# Learned estimates of DFT results for known or invented materials (not simulated directly)

[ML-r2SCAN] FeCr2 in P4/mmm, neutral Cr vacancy, Cr-rich: defect formation energy = 2.00 eV
[ML-r2SCAN] amorphous Si0.59Al0.41O1.79 (remark: a learned potential made the glass): predicted gap with tail states = 4.66 eV